Output of a DFT surrogate.

[ML-r2SCAN with hybrid band edges] 4H-SiC with a Si₀.₈Sc₀.₂O₁.₁₆N₀.₅ overlayer (remark: a learned potential made the glass; this method failed a lab check): electron barrier height = 2.10 eV
[ML-r2SCAN with hybrid band edges] MoTe₂ monolayer with a Si₀.₇Hf₀.₃O₁.₇₁N₀.₁₉ overlayer (remark: a learned potential made the glass; this method failed a lab check): electron barrier height = 2.01 eV
[ML-r2SCAN with hybrid band edges] Ge₇Sn with an Al₀.₉Si₀.₁O₀.₉₄N₀.₄ overlayer (remark: a learned potential made the glass; this method failed a lab check): electron barrier height = 2.87 eV
[ML-r2SCAN with hybrid band edges] WSe₂ monolayer with a Tb₀.₇Ge₀.₃O₁.₆₅ overlayer (remark: a learned potential made the glass; this method failed a lab check; 4f levels left out): electron barrier height = 1.94 eV
[ML-r2SCAN with hybrid band edges] InGaSb₂ with a Hf₀.₆Sc₀.₄O₁.₈ overlayer (remark: a learned potential made the glass; this method failed a lab check): electron barrier height = 2.96 eV
[ML-r2SCAN with hybrid band edges] MoS₂ monolayer with a Si₀.₅Ta₀.₅O₁.₉₃N₀.₂₁ overlayer (remark: a learned potential made the glass; this method failed a lab check): electron barrier height = 1.35 eV
[ML-r2SCAN with hybrid band edges] GaN with a Sc₀.₆La₀.₄O₁.₅ overlayer (remark: a learned potential made the glass; this method failed a lab check): electron barrier height = 1.74 eV
[ML-r2SCAN with hybrid band edges] GaN with an Y₀.₆Al₀.₄O₁.₅ overlayer (remark: a learned potential made the glass; this method failed a lab check): electron barrier height = 1.79 eV
[ML-r2SCAN with hybrid band edges] GaN with a Hf₀.₈Nb₀.₂O₁.₈N₀.₂ overlayer (remark: a learned potential made the glass; this method failed a lab check): electron barrier height = 1.06 eV
[ML-r2SCAN with hybrid band edges] GaN with an Al₀.₅Tb₀.₅O₀.₉₁N₀.₃₉ overlayer (remark: a learned potential made the glass; this method failed a lab check; 4f levels left out): electron barrier height = 1.37 eV
[ML-r2SCAN with hybrid band edges] GaN with a Ta₀.₉Ga₀.₁S₂.₀₆N₀.₂₃ overlayer (remark: a learned potential made the glass; this method failed a lab check): electron barrier height = 0.79 eV
[ML-r2SCAN with hybrid band edges] InP with an Y₀.₈Si₀.₂O₁.₁₆N₀.₂₉ overlayer (remark: a learned potential made the glass; this method failed a lab check): electron barrier height = 2.39 eV